ML estimates for materials that may not exist (not calculations):

When hexagonal K<sub>3</sub>Bi(0001) deposited on trigonal Ag<sub>2</sub>BaS<sub>2</sub>(0001) is calculated with ML-r2SCAN+rVV10 with HSE06 band edges, the valence-band edge of the film above that of the substrate is 1.3 eV.
We ran ML-r2SCAN+rVV10 with HSE06 band edges on cubic HfO<sub>2</sub>(111) deposited on tetragonal ZnIn<sub>2</sub>Se<sub>4</sub>(001), lattice match 3 and found that its valence-band edge of the film above that of the substrate is -2.4 eV.
We ran ML-r2SCAN+rVV10 with HSE06 band edges on trigonal La<sub>2</sub>O<sub>2</sub>Se(0001) deposited on monoclinic NdNbO<sub>4</sub>(010) (remark: 4f levels left out) and found that its valence-band edge of the film above that of the substrate is 2.5 eV.
When Fm-3m KF(100) on Pnma GeS(001) is calculated with ML-r2SCAN+rVV10 with HSE06 band edges, the valence-band edge of the film above that of the substrate is -3.2 eV.
We ran ML-r2SCAN+rVV10 with HSE06 band edges on cubic CdSe(110) deposited on orthorhombic NdGaO<sub>3</sub>(100) (remark: 4f levels left out) and found that its valence-band edge of the film above that of the substrate is 2.2 eV.
When cubic CsF(100) deposited on trigonal Si<sub>3</sub>N<sub>4</sub>(10-10) is calculated with ML-r2SCAN+rVV10 with HSE06 band edges, the valence-band edge of the film above that of the substrate is -2.5 eV.
When R-3c PrAlO3(01-12) on Cmc21 SrBi2Ta2O9(100) is calculated with ML-r2SCAN+rVV10 with HSE06 band edges (remark: 4f levels left out), the valence-band edge of the film above that of the substrate is 0.7 eV.
We ran ML-r2SCAN+rVV10 with HSE06 band edges on rhombohedral AgScO<sub>2</sub>(01-12) deposited on monoclinic Y<sub>2</sub>SiO<sub>5</sub>(10-1) and found that its valence-band edge of the film above that of the substrate is 1.5 eV.
We ran ML-r2SCAN+rVV10 with HSE06 band edges on F-43m GaP(110) on P-43m Cu3VSe4(100) and found that its valence-band edge of the film above that of the substrate is -0.3 eV.
When hexagonal YInO<sub>3</sub>(10-10) deposited on orthorhombic GeSe(001) is calculated with ML-r2SCAN+rVV10 with HSE06 band edges, the valence-band edge of the film above that of the substrate is -2.7 eV.
When tetragonal BaO<sub>2</sub>(001) deposited on tetragonal Cu<sub>2</sub>WS<sub>4</sub>(001) is calculated with ML-r2SCAN+rVV10 with HSE06 band edges, the valence-band edge of the film above that of the substrate is 0.6 eV.
When tetragonal BaAu<sub>2</sub>O<sub>4</sub>(110) deposited on cubic MnSe(100) is calculated with ML-r2SCAN+rVV10 with HSE06 band edges, the valence-band edge of the film above that of the substrate is -1.5 eV.
We ran ML-r2SCAN+rVV10 with HSE06 band edges on P2/c InNbO4(010) on P42/mnm TiO2(110) and found that its valence-band edge of the film above that of the substrate is -0.4 eV.
We ran ML-r2SCAN+rVV10 with HSE06 band edges on I-42m Zr3GeO8(001) on F-43m ZnS(110), fit 2 and found that its valence-band edge of the film above that of the substrate is -2.3 eV.
When cubic SnF<sub>3</sub>(100) deposited on rhombohedral Ca<sub>2</sub>AsI(10-14) is calculated with ML-r2SCAN+rVV10 with HSE06 band edges, the valence-band edge of the film above that of the substrate is -2.8 eV.
We ran ML-r2SCAN+rVV10 with HSE06 band edges on Cc Ga2Se3(010) on Fm-3m CaS(100) and found that its valence-band edge of the film above that of the substrate is 0.9 eV.
When orthorhombic Sb<sub>2</sub>S<sub>3</sub>(100) deposited on hexagonal MgMoN<sub>2</sub>(10-10) is calculated with ML-r2SCAN+rVV10 with HSE06 band edges, the valence-band edge of the film above that of the substrate is -1.7 eV.
When cubic LiBr(110) deposited on cubic AlSb(110), lattice match 2 is calculated with ML-r2SCAN+rVV10 with HSE06 band edges, the valence-band edge of the film above that of the substrate is -3.5 eV.
When orthorhombic LaYO<sub>3</sub>(110) deposited on monoclinic In<sub>2</sub>Ge<sub>2</sub>O<sub>7</sub>(010) is calculated with ML-r2SCAN+rVV10 with HSE06 band edges, the valence-band edge of the film above that of the substrate is 1.1 eV.
When cubic CaTe(100) deposited on cubic Be<sub>2</sub>C(111) is calculated with ML-r2SCAN+rVV10 with HSE06 band edges, the valence-band edge of the film above that of the substrate is -0.8 eV.
We ran ML-r2SCAN+rVV10 with HSE06 band edges on cubic CaF<sub>2</sub>(110) deposited on tetragonal InGaAs<sub>2</sub>(100) [zincblende (110)] and found that its valence-band edge of the film above that of the substrate is -5.7 eV.
When Pmn21 Cu2MgSiS4(010) on Fd-3m Si(100) is calculated with ML-r2SCAN+rVV10 with HSE06 band edges, the valence-band edge of the film above that of the substrate is -1.0 eV.
When Immm Rb2PtS2(011) on P212121 BaSiO3(001) is calculated with ML-r2SCAN+rVV10 with HSE06 band edges, the valence-band edge of the film above that of the substrate is 2.8 eV.
When cubic ZrOS(110) deposited on cubic SrF<sub>2</sub>(110) is calculated with ML-r2SCAN+rVV10 with HSE06 band edges, the valence-band edge of the film above that of the substrate is 4.1 eV.